Compound; Symmetry; System; Method; Remark; Defect's formation energy in mid-gap, under the growth that favours it [eV]
GeS2; I-42d, no. 122; F_{i}; an ML model of the study of a defect (r2SCAN, against HSE06's band edges); further charges may be stable; 1.1